Surrogate-model predictions

formula; symmetry; system; method; result
alpha-Al2O3; R-3c; Ga on Al's site next to interstitial Ni; ML-estimated HSE06 hybrid DFT; binding energy (positive if they attract) (Ga_Al(0) + Ni_i(+2) → Ga_Al–Ni_i(+2)) 0.12 eV
beta-Ga2O3; C2/m; Ta on Ga's site next to interstitial N; ML-estimated HSE06 hybrid DFT; binding energy (positive if they attract) (between neutral defects) 2.1 eV
cubic boron arsenide; #216; interstitial H complexed with interstitial Na; surrogate HSE06 hybrid DFT; binding energy (positive if they attract) (Fermi level at the valence band's top) -0.19 eV
diamond cubic silicon; #227; substitutional Ta atom complexed with interstitial Ni; surrogate HSE06 hybrid DFT; binding energy (positive if they attract) (between neutral defects) 0.18 eV
cubic yttrium oxide; #206; B substituting for Y complexed with interstitial N; ML-HSE06 hybrid DFT; binding energy (positive if they attract) (B_Y(0) + N_i(+2) → B_Y–N_i(+2)) 1.85 eV
zinc-blende InP; F-43m; B on In's site next to Na on In's site; ML-estimated HSE06 hybrid DFT; binding energy (positive if they attract) (B_In(0) + Na_In(-2) → B_In–Na_In(-2)) 0.2 eV
romarchite (tin monoxide); -; Mn substituting for Sn complexed with interstitial C; surrogate HSE06 hybrid DFT; binding energy (positive if they attract) (Mn_Sn(0) + C_i(+1) → Mn_Sn–C_i(+1)) 1.12 eV
ferroelectric orthorhombic hafnium oxide; -; Lu substituting for Hf complexed with Ti substituting for Hf; estimated HSE06 hybrid DFT; binding energy (positive if they attract) (Fermi level at the conduction band's bottom) -0.26 eV
2H-tungsten diselenide; #194; Ca substituting for W complexed with interstitial Cu; estimated HSE06 hybrid DFT; binding energy (positive if they attract) (between neutral defects) 1.75 eV
beta-silicon carbide; -; O substituting for Si complexed with interstitial F; ML-predicted HSE06 hybrid DFT; binding energy (positive if they attract) (between neutral defects) 3.8 eV
ZB gallium arsenide; -; Be substituting for Ga complexed with Te substituting for As; ML-HSE06 hybrid DFT; binding energy (positive if they attract) (Be_Ga(-1) + Te_As(+1) → Be_Ga–Te_As(0)) 0.48 eV
diamond-cubic germanium; -; substitutional Si atom complexed with a substitutional Ti atom; ML-estimated HSE06 hybrid DFT; binding energy (positive if they attract) (Si_Ge(0) + Ti_Ge(0) → Si_Ge–Ti_Ge(0)) -0.01 eV
α-quartz GeO2; P3121; Sn on Ge's site next to a vacancy of Ge; surrogate HSE06 hybrid DFT; binding energy (positive if they attract) (Sn_Ge(0) + v_Ge(-2) → Sn_Ge–v_Ge(-2)) 0.79 eV
wurtzite aluminum nitride; -; Lu substituting for Al complexed with interstitial Cl; ML-estimated HSE06 hybrid DFT; binding energy (positive if they attract) (Lu_Al(0) + Cl_i(+1) → Lu_Al–Cl_i(+1)) 0.44 eV
zinc-blende SiGe; F-43m; F on Ge's site next to interstitial Co, an ordered alloy; ML-HSE06 hybrid DFT; binding energy (positive if they attract) (between neutral defects) 1.82 eV
monoclinic ZrO2; P21/c; Sn on Zr's site next to interstitial F; ML-HSE06 hybrid DFT; binding energy (positive if they attract) (Sn_Zr(0) + F_i(-1) → Sn_Zr–F_i(-1)) 0.09 eV